Approximate values from a learned model:

## GaAs/Al<sub>0.75</sub>Ga<sub>0.25</sub>As<sub>0.875</sub>P<sub>0.125</sub> heterostructure on InP(110)
ML-HSE06 with spin–orbit coupling results
remark: this method failed a lab check
valence-band offset (GaAs minus Al<sub>0.75</sub>Ga<sub>0.25</sub>As<sub>0.875</sub>P<sub>0.125</sub>): 0.43 eV

## InAs/Al<sub>x</sub>Ga<sub>1−x</sub>As (x = 0.625) heterostructure on Si<sub>0.25</sub>Ge<sub>0.75</sub>(001)
ML-HSE06 with spin–orbit coupling results
remark: this method failed a lab check
valence-band offset (InAs minus Al<sub>0.625</sub>Ga<sub>0.375</sub>As): 0.69 eV

## GaAs<sub>1−x</sub>P<sub>x</sub> (x = 0.625)/GaP<sub>1−x</sub>Sb<sub>x</sub> (x = 0.125) heterostructure on GaAs(110)
ML-HSE06 with spin–orbit coupling results
remark: this method failed a lab check
valence-band offset (GaAs<sub>0.375</sub>P<sub>0.625</sub> minus GaP<sub>0.875</sub>Sb<sub>0.125</sub>): -0.11 eV

## AlAs<sub>1−x</sub>P<sub>x</sub> (x = 0.125)/Zn<sub>0.25</sub>Cd<sub>0.1875</sub>Mg<sub>0.5625</sub>Se heterostructure on Zn<sub>0.625</sub>Cd<sub>0.375</sub>Se(001)
ML-HSE06 with spin–orbit coupling results
remark: this method failed a lab check
valence-band offset (AlAs<sub>0.875</sub>P<sub>0.125</sub> minus Zn<sub>0.25</sub>Cd<sub>0.1875</sub>Mg<sub>0.5625</sub>Se): 0.99 eV

## AlP/Al0.9375In0.0625As on GaAs0.875P0.125(001)
ML-HSE06 with spin–orbit coupling results
remark: this method failed a lab check
valence-band offset (AlP minus Al<sub>0.9375</sub>In<sub>0.0625</sub>As): -0.49 eV

## Ge<sub>1−x</sub>Sn<sub>x</sub> (x = 0.0625)/Zn<sub>x</sub>Mg<sub>1−x</sub>S (x = 0.125) heterostructure on GaAs(001)
ML-HSE06 with spin–orbit coupling results
remark: this method failed a lab check
valence-band offset (Ge<sub>0.9375</sub>Sn<sub>0.0625</sub> minus Zn<sub>0.125</sub>Mg<sub>0.875</sub>S): 2.54 eV

## In<sub>x</sub>Ga<sub>1−x</sub>As (x = 0.4375)/InAs heterostructure on InP(001)
ML-HSE06 with spin–orbit coupling results
remark: this method failed a lab check
valence-band offset (In<sub>0.4375</sub>Ga<sub>0.5625</sub>As minus InAs): -0.12 eV

## Si<sub>1−x</sub>Ge<sub>x</sub> (x = 0.875)/Ge heterostructure on GaAs(001)
ML-HSE06 with spin–orbit coupling results
remark: this method failed a lab check
valence-band offset (Si<sub>0.125</sub>Ge<sub>0.875</sub> minus Ge): -0.11 eV